* Al2 Be1 Te4 (Amm2), (001) surface plane: ML-r²SCAN+rVV10 surface formation energy 0.28 J m⁻²
* Tl(0001)–1L Bi₂Te₃ interface: ML-r²SCAN+rVV10 unrelaxed work of separation W_sep 0.49 J m⁻²
* Be4 Cd6 K2 O13 Te1 (Pm), for T = 300 K: ML-DFT (r2SCAN) lattice thermal conductivity κ_l in the absence of isotopic disorder 1.73 W/(m K)
* Ge1 Sb2 Zn1 (I4̄2d): ML-r²SCAN+rVV10 (remark: without LO-TO splitting) highest-frequency Γ mode without LO–TO splitting 234 cm-1
* O4 Ti5 Zr1 (C2/m): ML-r²SCAN, quasi-harmonic to first order direction-averaged linear expansion coefficient α_L(300 K) computed with the r2SCAN functional 7.4 10⁻⁶/K
* hexagonal CuI(112̄0)/tetragonal BaTiO₃(110): ML-r²SCAN+rVV10 with HSE06 band edges ΔE_v (film relative to the substrate) 2.48 eV
* Pb(001) on RuO2(110) (rutile structure): ML-r²SCAN+rVV10 (remark: this method failed a lab check) separation work 1.51 J m⁻²
* Cs3MgInSn3 (P21/m): ML-HSE06 with spin-orbit coupling where it matters, averaged at 300 K, over all directions direction-averaged hole mass from HSE06 1.09 m0
* Ir2 O12 Y5 (C2/m), for T = 300 K: ML-r²SCAN+rVV10 lattice thermal conductivity κ_l in the absence of isotopic disorder 11.4 W/(m K)
* Cs1 Ir3 O14 Pd3 (P3), (0001) surface plane: ML-DFT (r2SCAN) surface formation energy 0.26 J m⁻²
* As1 N2 Rb1 (C2/c): ML-DFT (r2SCAN) average electron effective mass 0.44 m0
* Nd₂Ru₂O₇ (neodymium ruthenate) (Fd3̄m): ML-DFT (r2SCAN) (remark: without LO-TO splitting) highest-frequency Γ mode without LO–TO splitting 665 cm-1
* HfO₂/Nb₃Pt interface: ML-DFT (r2SCAN) (remark: a learned potential made the glass; this method failed a lab check) Φ_m,eff 3.82 eV
* As1 P2 Si3 (C2/m), (201) surface plane: ML-r²SCAN+D4 VBM depth below vacuum 5.60 eV
* Ba4AlAs4 (P42/nmc): ML-hybrid DFT (HSE06) estimated E_g 0.00 eV
* NaHg2AlS4 (I-42m), (100) surface, from the bulk band edges: ML-DFT (r2SCAN) VBM depth below vacuum 6.46 eV